Surrogate-model predictions

{"formula": "tetragonal FePt (001) grown on cubic SrSe (100)", "xc": "ML-predicted r2SCAN+rVV10", "remark": "this method failed a lab check: work of separation", "work of separation per unit area [J/m^2]": 1.24}
{"formula": "cubic Ni3Si (100) grown on tetragonal Nb3Si2 (100)", "xc": "ML-predicted r2SCAN+rVV10", "work of separation per unit area [J/m^2]": 5.14}
{"formula": "cubic VH2 (110) grown on orthorhombic LaLuO3 (100)", "xc": "ML-predicted r2SCAN+rVV10", "remark": "this method failed a lab check: work of separation", "work of separation per unit area [J/m^2]": 1.88}
{"formula": "Fm-3m ZrC(100) on P-62m Pt2Ge(10-10)", "xc": "ML-predicted r2SCAN+rVV10", "work of separation per unit area [J/m^2]": 2.82}